RbLaMo2O8 [P-3m1] by ML-DFT-r2SCAN -> hole effective mass mh* 5.6 m_e
monoclinic ScTeO4 [Cc] by ML-DFT-r2SCAN -> hole effective mass mh* 4.0 m_e
triclinic BaRaNd4Cd2O10 [P-1] by ML-DFT-r2SCAN -> hole effective mass mh* 1.91 m_e
monoclinic Ag6SbAsI4Br6Cl6 [C2/m] by ML-r2SCAN+rVV10 -> hole effective mass mh* 1.25 m_e